Output of a DFT surrogate for possibly hypothetical materials (not calculations)

Task: estimate the ML-r2SCAN+U+rVV10 shifted to the HSE06 gap result for Fr₂PuBr₆ (Fm-3m).
Answer: direct absorption at 589 nm 0.0 per μm

Q: What does ML-r2SCAN shifted to the HSE06 gap give for Mn₂SO₃F₂ (Pnma)?
A: The direct absorption at 589 nm is 0.0 per μm.

Task: estimate the ML-r2SCAN+U shifted to the HSE06 gap result for Fe₄(AsO₄)₃(OH)₃ (C2/c).
Answer: direct absorption at 589 nm 0.0 per μm

Task: estimate the ML-r2SCAN shifted to the HSE06 gap result for Cd₂Zr₃O₈ (P6₃mc).
Answer: direct absorption at 589 nm 0.0 per μm

Q: What does ML-r2SCAN+rVV10 shifted to the HSE06 gap give for Hg₂H₂ClBr (P4mm)?
A: The direct absorption at 589 nm is 0.0 per μm.

Task: estimate the ML-r2SCAN shifted to the HSE06 gap result for Ac2O2Se (P-3m1).
Answer: direct absorption at 589 nm 0.0 per μm

Task: estimate the ML-r2SCAN+rVV10 shifted to the HSE06 gap result for Cs₂BeCrSe₄ (C2/m).
Answer: direct absorption at 589 nm 6.7 per μm

Task: estimate the ML-r2SCAN shifted to the HSE06 gap result for Ba₃SrV₄O₁₂F₄ (P-62m).
Answer: direct absorption at 589 nm 0.0 per μm

Task: estimate the ML-r2SCAN shifted to the HSE06 gap result for GeSiAs (R-3m).
Answer: direct absorption at 589 nm 3.4 per μm

Task: estimate the ML-r2SCAN+rVV10 shifted to the HSE06 gap result for NaTa₄Br₁₁ (Pmma).
Answer: direct absorption at 589 nm 3.8 per μm

Q: What does ML-r2SCAN shifted to the HSE06 gap give for K₆UO₆ (R-3)?
A: The direct absorption at 589 nm is 0.0 per μm.

Task: estimate the ML-r2SCAN shifted to the HSE06 gap + spin-orbit coupling result for Sr₄SbAsI₂ (P2/m).
Answer: direct absorption at 589 nm 4.5 per μm

Q: What does ML-r2SCAN shifted to the HSE06 gap give for TlIn₃Se₆ (R-3c)?
A: The direct absorption at 589 nm is 16.7 per μm.

Q: What does ML-r2SCAN shifted to the HSE06 gap give for tetragonal Nd₂MoO₆ (I4₁/acd)?
A: The direct absorption at 589 nm is 0.0 per μm.

Q: What does ML-r2SCAN shifted to the HSE06 gap give for Si₂Sr₂As₃P (C2)?
A: The direct absorption at 589 nm is 0.7 per μm.

Q: What does ML-r2SCAN+rVV10 shifted to the HSE06 gap give for Ca₂Hf₃S₈ (C2/m)?
A: The direct absorption at 589 nm is 0.0 per μm.